Estimates, from a fitted model

For each compound: ML-estimated formation energy [eV atom⁻¹]; ML-estimated Debye temperature Θ_D [kelvin]; ML-estimated melting point T_m [kelvin]
As₅OPt₃ | -0.60, 306, 1300
AlF₃H₁₂O₆ | -1.6, 418, 440
Ni₃Ag (space group P6₃/mmc, No. 194) | 0.08, 337, 1400
OsAg | 0.44, 297, 1700
EuO₂ | -2.9, 386, 2100
Sn₂Bi₃Se₃I₁₁ | -0.43, 118, 650
LuH1.96N0.0094C0.0106 | -0.71, 370, 1500
IrB (iridium monoboride) (space group Pnma, No. 62) | -0.23, 305, 1900
Li₂FeO₂ | -1.9, 547, 1400
RbLu(SO4)2 (space group P21/m) | -2.4, 307, 1200
Ce₃TaS₇ | -2.0, 274, 1900
GaGd₃O₃S₃ | -2.8, 331, 1800
Mn3Pd11 | -0.26, 279, 1600
Ce₄Al₃As₃O₁₈ | -3.0, 483, 1800
KMg₃Si₃BrO₁₂ | -2.7, 541, 1400
AlFeBr₆ | -1.0, 138, 500
TiZnFe₂ | -0.23, 424, 1400
RbLaC₄SN₆ | -0.37, 241, 800
RuI2O | -0.56, 170, 870
CeSr2Cu3O7 | -2.2, 423, 1600
Yb₂Sn₂S₇ | -1.3, 260, 1300
Ba3O4 | -2.6, 260, 1600
BeRu | -0.26, 596, 2200
Gd₃Be₂Cl₁₃ | -2.3, 219, 800
Mg₂FeSi₃P₆ | -0.49, 504, 1400
LuAu₄ | -0.54, 184, 1500
Bi₈N | 0.10, 122, 560
TlP₂Br₃O₁₃ | -0.8, 239, 590
HfTi₂Sn₅O₁₂ | -2.4, 300, 1300
CsHoO₂ | -3.0, 301, 2000
MnNi₂S₄ | -0.58, 346, 1200
ScBiO4 | -2.2, 445, 1800